- NbNi₈SbS₈ in P4/nmm, no. 129: ML-r²SCAN intraband plasma frequency 1.92 eV
- Bi₄Sb₂As₂P₄O₂₅ in P2₁, no. 4, Bi interstitial (Biᵢ): ML-DD-RSH-CAM (remark: further charges may be stable) transition level ε(+/0) measured from the VBM 4.36 eV
- Mg₃HgTe₄ (100) surface in P4̄3m, no. 215: ML-r²SCAN ionization potential 5.93 eV
- SrBiO₂Br in Cmcm, no. 63, As on the Bi site (As_Bi): ML-HSE06 (remark: further charges may be stable) transition level ε(0/-) measured from the VBM 3.65 eV
- Ca₄SnS₅ in I4, no. 79: ML-r2SCAN+rVV10 isotropic average of the lattice thermal conductivity tensor at 300 K without isotopic disorder (phonon Boltzmann equation, r2SCAN meta-GGA) 4.2 W/mK
- W₃Ni/a-HfO₂ interface: ML-r²SCAN (remark: a learned potential made the glass) unrelaxed W_sep 2.76 J/m2
- amorphous Si49Sr42Al9 oxide: ML-HSE06 (remark: a learned potential made the glass) estimated electronic gap counting tail states 5.34 eV
- Ca₂Mg₃Zr₄Si₃ in R3̄m, no. 166, neutral vacancy on the Si sublattice (V_Si), Si-rich: ML-r²SCAN energy of formation 3.13 eV
- MgAl₂C₂ in P3̄m1, no. 164, N on the C site (N_C): ML-r2SCAN with HSE06 band edges (remark: further charges may be stable) transition level ε(+/0) measured from the VBM 2.52 eV
- Rb4Hf3Te8 in R-3m: ML-r2SCAN+rVV10 m_e* 0.57 mₑ
- monolayer MoTe₂/Pt₃Sn (111) interface: ML-r2SCAN+rVV10 with HSE06 band edges (remark: this method failed a lab check) n-type SBH 0.67 eV
- amorphous SiO2/HfO2 with an oxide layer of 75% Gd and 25% B: ML-r²SCAN (remark: a learned potential made the glass; this method failed a lab check; the HfO2 is largely crystalline) V_t shift -0.365 V